Machine-learning estimates, not calculations

## alpha-Al2O3 (space group R-3c), F on O's site next to Li on Al's site
estimated HSE06 results
binding energy of the complex for F_O (q = +1) + Li_Al (q = 0) -> (F_O-Li_Al) (q = +1) (energy cost of separating the pair): 0.86 eV

## 4H-SiC (space group P63mc), aluminum-boron pair (Al_C–B_C)
estimated HSE06 results
binding energy of the complex for Al_C (q = +1) + B_C (q = -1) -> (Al_C-B_C) (q = 0) (energy cost of separating the pair): 1.15 eV

## wurtzite AlN (space group P63mc), hafnium-phosphorus pair (Hf_Al–P_Al)
ML-estimated HSE06 results
remark: shallow levels aren't counted
trap level E_t − E_v (+/3+): 3.05 eV

## monoclinic HfO2, molybdenum-tungsten pair (Mo_Hf–W_Hf)
estimated HSE06 results
binding energy of the complex for Mo_Hf (q = -1) + W_Hf (q = 0) -> (Mo_Hf-W_Hf) (q = -1) (energy cost of separating the pair): 0.11 eV

## α-quartz SiO2 (space group P3221), calcium-hydrogen pair (Ca_Si–H_i)
ML-HSE06 results
binding energy of the complex for neutral pair from neutral constituents (energy cost of separating the pair): 6.07 eV

## wurtzite GaN (space group P63mc), O on N's site next to interstitial Mn
ML-estimated HSE06 results
binding energy of the complex for n-type limit, E_F = E_c (energy cost of separating the pair): 0.26 eV

## zinc-blende InP (space group F-43m), Al on In's site next to interstitial Na
surrogate HSE06 results
binding energy of the complex for Al_In (q = 0) + Na_i (q = +1) -> (Al_In-Na_i) (q = +1) (energy cost of separating the pair): -0.03 eV

## bixbyite In2O3 (space group Ia-3), As on In's site next to Sn on In's site
ML-predicted HSE06 results
binding energy of the complex for As_In (q = +2) + Sn_In (q = +1) -> (As_In-Sn_In) (q = +3) (energy cost of separating the pair): -0.56 eV

## monoclinic ZrO2, barium-nitrogen pair (Ba_Zr–N_O)
ML-HSE06 results
remark: shallow levels aren't counted
trap level E_t − E_v (3+/5+): 0.63 eV

## β-Ga2O3 (space group C2/m), Be on Ga's site next to C on Ga's site
ML-estimated HSE06 results
binding energy of the complex for Be_Ga (q = -1) + C_Ga (q = +1) -> (Be_Ga-C_Ga) (q = 0) (energy cost of separating the pair): 0.62 eV

## ceria (CeO2) (space group Fm-3m), arsenic-scandium pair (As_O–Sc_Ce)
estimated HSE06 results
remark: shallow levels aren't counted
trap level E_t − E_v (2+/4+): 1.68 eV

## Si (space group Fd-3m), silicon-vacancy-assisted migration of silicon-site rhenium, diamond-cubic, q=+2
ML-predicted r2SCAN results
migration barrier: 2.15 eV